Crystal  Space group  System  Functional  Remark  Result
Pm-3n Nb3Sn(100) on I-42m Cu2ZnSiTe4(001)  -  -  ML-r2SCAN+rVV10  this method failed a lab check  work of separation 2.31 J m-2
Cu2Au6Al intermetallic  Fmmm  neutral Cu vacancy, Cu-rich limit  ML-r²SCAN  -  defect formation enthalpy ΔH_f 0.34 eV
silver magnesium indium sulfide (AgMgInS3)  Cm  300 K  ML-r2SCAN+rVV10  -  isotopically pure κ_ph 1.55 W m⁻¹ K⁻¹
Mn4Ge3  Pnma  (001) surface  ML-r²SCAN  -  vacuum work function 4.37 eV
LaSc0.25Al0.75O3–K0.5Ag0.5Ta0.5Nb0.5O3 heterointerface, (001) orientation, at the in-plane lattice constant of KTaO3  -  -  an ML model of a dielectric-dependent hybrid + spin-orbit coupling  this method failed a lab check  conduction band step from LaAl0.75Sc0.25O3 to K0.5Ag0.5Ta0.5Nb0.5O3 -2.60 eV
MgBe2P2O8  P-31c  -  ML-r²SCAN  -  elastic shear modulus 79 GPa
crystalline Ta3ZnN4 gate electrode on a-HfSiO4  -  -  ML-r²SCAN  a learned potential made the glass; this method failed a lab check  effective work function 4.74 eV
Bi2S2Se  P2_1/m  -  ML-r2SCAN+rVV10  -  predicted electronic band gap 1.22 eV
V3K4Si12P8  Pm-3n  -  ML-r²SCAN  -  E_f -0.31 eV atom⁻¹
VS4(11-1) (C2/c) covered by CaCN2(01-12) (R-3m)  -  -  ML-r2SCAN+rVV10 with HSE06 band edges  -  valence band step from VS4 to CaCN2 -0.17 eV
lead cobalt fluoride (Pb2CoF6)  I4/mmm  -  ML-r2SCAN+U and HSE06  -  ε_∞ 3.08
Ca5Sn2As6  Pbam  C on Sn's site, in the growth that favours it most  ML-r2SCAN+rVV10 with HSE06 band edges  further charges may be stable  formation energy with the Fermi level at midgap 2.65 eV
CdSbP  C2  C on P's site  ML-HSE  further charges may be stable  (−1/0) acceptor level above the valence band 0.02 eV
BaSnO3(100) (Pm-3m) covered by Ba2CaWO6(110) (I4/m)  -  -  ML-r2SCAN+rVV10 with HSE06 band edges  -  valence band step from BaSnO3 to Ba2CaWO6 -0.09 eV
barium strontium calcium bromide (Ba2SrCa3Br12)  P1  -  ML-r²SCAN  -  incompressibility 23.9 GPa
ML PtSe2 supported on Co(0001)  -  -  ML-r2SCAN+rVV10 with HSE06 band edges  this method failed a lab check  E_c − E_F at the interface 1.05 eV